Surrogate-model predictions

1. PbTiO3(210) [P4mm] on a ThS2(100) [Pnma] substrate: ML-r²SCAN+rVV10 work of separation (WoS) 1.25 J/m²
2. Cu(110) [Fm-3m] on a Zn3Mo2O9(001) [P21/m] substrate: ML-r²SCAN+rVV10 (remark: this method failed a lab check: work of separation) work of separation (WoS) 1.2 J/m²
3. Pbcn Mo2C(101) on Im-3m Mo(110): ML-r²SCAN+rVV10 work of separation (WoS) 4.77 J/m²
4. P63/mmc Ti3SiC2(0001) on Fm-3m VH2(111): ML-r²SCAN+rVV10 work of separation (WoS) 4.53 J/m²
5. HoMg(100) [Pm-3m] on a KMgF3(110) [Pm-3m] substrate: ML-r²SCAN+rVV10 (remark: this method failed a lab check: work of separation) work of separation (WoS) 0.99 J/m²
6. Cu(100) [Fm-3m] on a BaAgP(10-10) [P63/mmc] substrate: ML-r²SCAN+rVV10 (remark: this method failed a lab check: work of separation) work of separation (WoS) 1.26 J/m²
7. Pt2Si(100) [I4/mmm] on a TiPtSn(100) [F-43m] substrate: ML-r²SCAN+rVV10 (remark: this method failed a lab check: work of separation) work of separation (WoS) 2.69 J/m²
8. Ba5Nb4O15(0001) [P-3m1] on a Ba5Ta4O15(0001) [P-3m1] substrate: ML-r²SCAN+rVV10 work of separation (WoS) 1.68 J/m²
9. Ni3N(0001) [P6322] on a Zn(10-10) [P63/mmc] substrate: ML-r²SCAN+rVV10 work of separation (WoS) 3.8 J/m²
10. La(100) [Fm-3m] on a Ti2AlN(0001) [P63/mmc] substrate: ML-r²SCAN+rVV10 work of separation (WoS) 2.65 J/m²
11. K(110) [Im-3m] on a Sr2ZnN2(110) [I4/mmm] substrate: ML-r²SCAN+rVV10 (remark: this method failed a lab check: work of separation) work of separation (WoS) 0.44 J/m²
12. MnIr(101) [P4/mmm] on a ScAs(100) [Fm-3m] substrate: ML-r²SCAN+rVV10 work of separation (WoS) 2.54 J/m²
13. Pd2B(101) [Pnnm] on a B6O(01-12) [R-3m] substrate: ML-r²SCAN+rVV10 (remark: this method failed a lab check: work of separation) work of separation (WoS) 2.85 J/m²
14. P4/mmm TiAlN2(001) [rock salt (100)] on I-42d ZnGeAs2(100): ML-r²SCAN+rVV10 (remark: this method failed a lab check: work of separation) work of separation (WoS) 1.9 J/m²
15. BaCu2S2(001) [Pnma] on a BP(110) [F-43m] substrate: ML-r²SCAN+rVV10 work of separation (WoS) 1.59 J/m²
16. Nb5Te4(110) [I4/m] on a NaF(100) [Fm-3m] substrate: ML-r²SCAN+rVV10 (remark: this method failed a lab check: work of separation) work of separation (WoS) 0.21 J/m²